RT ML-estimated static permittivity of YbInO3: 13.1
We note that NiLa2Se4 has an ML-estimated static dielectric constant of 23.